Estimates, from a fitted model

Columns: ML-estimated θ_D [kelvins]; ML-estimated thermal conductivity k [W/(m K)]; ML-estimated bulk modulus [GPa]
Ru<sub>0.9</sub>La<sub>0.1</sub>B<sub>2</sub>: 692 25 269
La<sub>4</sub>CdSb<sub>12</sub>: 210 6.3 51
Sm<sub>3</sub>Co<sub>4</sub>B<sub>4</sub>: 396 19 129
TaRh<sub>2</sub>B<sub>2</sub>: 328 14 278